NaNi$_4$O$_5$ (sodium nickel oxide) in I4/m; ML-r2SCAN; absolute spin polarisation at the Fermi level: 49.9 %
SnAsIF$_{12}$ in Cc; ML-r2SCAN + SOC; SOC-corrected r2SCAN band gap: 3.20 eV
PtSiSeS$_2$ in C2/m, (10$\bar{2}$) surface plane, from the bulk band edges; ML-HSE06; conduction band minimum below the vacuum level: 4.17 eV
YbRhAu$_5$ intermetallic in P4/mmm; ML-r2SCAN; unscreened Drude plasma frequency ħω_p: 3.76 eV
Bi$_3$SbTe$_6$ in Cm; ML-r2SCAN shifted to the HSE06 gap; absorption threshold for vertical transitions at α = 10 μm⁻¹: 1.17 eV
HfFe$_{21}$Sn$_2$ intermetallic in I4mm; ML-r2SCAN; net spin moment: 2.235 μB/atom
Ba$_2$CuAl$_2$ intermetallic in C2/m; ML-r2SCAN; absorptive part of the interband relative permittivity at 0.5 eV: 45.4
melt-quenched amorphous Zr$_{0.73}$Ta$_{0.27}$O$_{2.135}$; ML-r2SCAN+rVV10 (remark: a learned potential made the glass); average cation coordination number: 6.40
Ba$_2$Mn$_2$BAsPd$_4$Ru$_2$ in P4/mmm; ML-r2SCAN; modulus of elasticity in tension: 103 GPa
CaLa$_2$CoSn intermetallic in P4/mmm; ML-r2SCAN; volume-normalized absorption cross section of a small nanosphere in water (700–1350 nm): 6.23 μm²/μm³
melt-quenched amorphous Ge$_{17}$Se$_{53}$Te$_{30}$; ML-r2SCAN+rVV10 (remark: a learned potential made the glass); average coordination number: 2.4
RhIr$_4$Al$_5$ intermetallic in P4/mmm; ML-r2SCAN; negative ratio of transverse to axial strain: 0.276
InTaReO6 in C2/c; ML-HSE06; predicted E$_g$ (with SOC): 2.10 eV
KBa$_3$SbO$_6$ in R$\bar{3}$c; ML-HSE06; predicted E$_g$^dir (with SOC): 4.69 eV
Ca$_3$USc$_2$As$_6$ (calcium uranium scandium arsenide) in C2/m, (010) surface plane; ML-r2SCAN+rVV10; predicted E$_g$,surf: 0.50 eV
SiGe (Ge fraction 0.90625)/SiGe (Ge fraction 0.125) interface, strained to GaAs (001); ML-HSE06 + SOC; predicted band gap of Si$_{0.09375}$Ge$_{0.90625}$: 0.80 eV
Ni3(AsO4)2 in P21/c; ML-r2SCAN+U; negative ratio of transverse to axial strain: 0.271
IrVBi intermetallic in Pnma; ML-r2SCAN; ρλ figure of merit along the worst transport axis: 84 ×10⁻¹⁶ Ω m²
FeCu$_{14}$Ag$_2$Pt$_7$ intermetallic in P$\bar{6}$m2; ML-r2SCAN; lowest energy among non-FM spin configurations, referenced to FM: -6 meV per magnetic atom
YTaO4 in I41/a; ML-r2SCAN; density-of-states mass m$_d$* for holes: 6.2 m0
HfZr$_8$ intermetallic in P6/mmm; ML-r2SCAN; ε′(633 nm): -0.6
ZnCdMgAsP in P3m1; ML-r2SCAN + SOC; conduction-band spin splitting: 0.0 meV
ZrPtGe (zirconium platinum germanide) in F$\bar{4}$3m; ML-r2SCAN; cell volume per atom: 19.4 Å³/atom
SnGeS$_3$ in P2$_1$/c, nickel atom occupying a tin lattice site; ML-r2SCAN+rVV10 with HSE06 band edges (remark: further charges may be stable); (0/-) thermodynamic transition level below the conduction band edge: 0.94 eV